Estimates, from a fitted model

# ML-estimated band gap [eV]; ML-estimated formation enthalpy [eV/atom]; ML-estimated polycrystalline bulk modulus [GPa]
PbSnO2: 1.2, -1.4, 31.0
In6Cu3S10I: 1.6, -0.67, 52
As2Se2.6S0.4: 1.9, -0.16, 17.7
Cr2CaRb2O8 (R-3m, no. 166): 2.6, -2.3, 38.0
LaO7ScSi2: 6.5, -3.6, 138
C2 Al2Ag2SO3: 2.8, -1.9, 93
Zn0.98Al1.9296In0.0804O4: 6.0, -3.0, 203
W5TiLa6O26: 3.7, -3.1, 117
Sr3N2: 1.0, -0.70, 61
K1.25Eu0.05Bi7.25Pb3.45Se15: 0.50, -0.45, 40.6
CsSrCO3F: 6.4, -2.6, 47.4
CaAg2S2: 2.2, -1.0, 63
Zn5.43GaSn0.57O8: 3.0, -1.9, 148
Hf3Ni0.9Ru2.1Sb4: 0.27, -0.65, 133
Sn0.9In0.1O2: 3.9, -2.0, 204
GdTbSr2Te5: 1.3, -1.7, 38.1